According to ML-r²SCAN, Ca₃ZnO [Pm3̄m] has a ΔE_f of -1.31 eV atom⁻¹.
At the ML-r²SCAN level, HoPd₂Zn₂ [I4/mmm] shows a ΔE_f of -0.69 eV atom⁻¹.
According to ML-r2SCAN+rVV10, BaAs₂O₆ [C2/c] has a ΔE_f of -1.93 eV atom⁻¹.
According to ML-r²SCAN, Ag₆Au₃In [P2₁/m] has a ΔE_f of -0.06 eV atom⁻¹.